ML estimates:

| crystal | method | remark | Schottky barrier height for electrons [eV] |
|---|---|---|---|
| Pm-3m PdCu3(100) on P-3m1 HfS2(0001) | ML-r2SCAN+rVV10 with HSE06 band edges | this method failed a lab check | 0.25 |
| film of YPt<sub>2</sub>(111) (Fd-3m) on ScBO<sub>3</sub>(10-11) (R-3c) | ML-r2SCAN+rVV10 with HSE06 band edges | this method failed a lab check | 1.56 |
| film of RhTe(10-11) (P6<sub>3</sub>/mmc) on ThNiSn(110) (F-43m) | ML-r2SCAN+rVV10 with HSE06 band edges | this method failed a lab check | -0.04 |
| film of YNi<sub>2</sub>(110) (Fd-3m) on AlGaN<sub>2</sub>(110) (Pmc2<sub>1</sub>) [wurtzite (10-10)], coincidence cell 2 | ML-r2SCAN+rVV10 with HSE06 band edges | this method failed a lab check | 1.83 |
| film of Hf<sub>3</sub>Si<sub>2</sub>(100) (P4/mbm) on Ca<sub>2</sub>V<sub>2</sub>O<sub>7</sub>(101) (P-1) | ML-r2SCAN+rVV10 with HSE06 band edges | this method failed a lab check | 0.58 |
| film of YH<sub>2</sub>(111) (Fm-3m) on MgTiO<sub>3</sub>(0001) (R-3) | ML-r2SCAN+rVV10 with HSE06 band edges | this method failed a lab check | 0.59 |
| film of YZn(111) (Pm-3m) on BeO(10-10) (P6<sub>3</sub>mc) | ML-r2SCAN+rVV10 with HSE06 band edges | this method failed a lab check | 4.19 |
| film of Ag(110) (Fm-3m) on BeSe(110) (F-43m) | ML-r2SCAN+rVV10 with HSE06 band edges | this method failed a lab check | 1.46 |
| film of CrB(021) (Cmcm) on Li<sub>3</sub>P(0001) (P6<sub>3</sub>/mmc) | ML-r2SCAN+rVV10 with HSE06 band edges | this method failed a lab check | -0.10 |
| P42/mnm TaO2(100) on Fm-3m CaF2(110) | ML-r2SCAN+rVV10 with HSE06 band edges | this method failed a lab check | 2.44 |
| film of Mo<sub>2</sub>GaC(0001) (P6<sub>3</sub>/mmc) on SrS(100) (Fm-3m) | ML-r2SCAN+rVV10 with HSE06 band edges | this method failed a lab check | 0.30 |
| film of TiAl<sub>3</sub>(101) (I4/mmm) on HgF<sub>2</sub>(111) (Fm-3m) | ML-r2SCAN+rVV10 with HSE06 band edges | this method failed a lab check | -0.26 |